Wherever a method is named below, the value is a machine-learned estimate of what it would give, not a calculation or measurement. Some random noise has been added.

ML-estimated HSE06 pairwise binding energy for the nearest-neighbour configuration of Mg at a site normally held by Si and a vacancy on the Ge sublattice in SiGe, ordered as zinc blende (the real alloy is random) (remark: all defects neutral): 2.1 eV.
In ML-estimated HSE06, the total binding energy associated with a single Se3V defect in Ge (Fd-3m) (remark: all defects neutral) is 6.5 eV.
Going by ML-estimated HSE06, the neutral-pair binding energy for a substitutional Na atom and the Hf_i defect side by side in silicon should be 2.5 eV.
ML-estimated HSE06 | the nearest-neighbour pair of Cd at a site normally held by Ge and As occupying one Si site in SiGe (F-43m) | binding energy (cost of moving the two defects far apart, all species neutral) | 1.66 eV
